Estimates for ideal, clean interfaces

Compound & Functional & Remark & Work of separation [J/m²] \\
\hline
CsCl-type TmTl (111)/cubic LuMg (110) stack & ML-estimated r2SCAN+rVV10 & - & 2 \\
orthorhombic perovskite-structured CaSnO$_{3}$ (001)/Cr (110) interface & ML-estimated r2SCAN+rVV10 & this method failed a lab check: a work of adhesion's change between two substrates & 3.22 \\
tetragonal ZnSiAs$_{2}$ (110)/antifluorite Na$_{2}$O (110) stack & ML-estimated r2SCAN+rVV10 & - & 1.65 \\
V-terminated 211 MAX-structured V$_{2}$AlC (0001)/Y (0001) interface & ML-estimated r2SCAN+rVV10 & this method has passed no lab check, and failed one on pairs that react & 3.2 \\
orthorhombic Y$_{3}$Ge$_{4}$ (001)/tetragonal Co$_{2}$B (101) stack & ML-estimated r2SCAN+rVV10 & - & 3.21 \\
fcc Au (100)/CaCu5-type ThIr$_{5}$ (11-21) stack & ML-estimated r2SCAN+rVV10 & - & 3.15 \\
Fm-3m Pb(111) on Cc Ga2Se3(010) & ML-estimated r2SCAN+rVV10 & this method failed a lab check: work of separation & 0.7 \\
fcc Ag (110)/tetragonal BaWO$_{4}$ (001) stack & ML-estimated r2SCAN+rVV10 & this method failed a lab check: work of separation & 0.6 \\